ML-r2SCAN+rVV10 predicts that TaRu(101) [P4/mmm] with a ScSi(111) [Cmcm] overlayer (remark: this method failed a lab check) has an ideal work of separation of 3.61 J m⁻². ML-r2SCAN+rVV10 predicts that WS2(0001) [P63/mmc] with a Zn2SnO4(001) [Imma] [spinel (100)] overlayer (remark: this method failed a lab check) has an ideal work of separation of 0.50 J m⁻².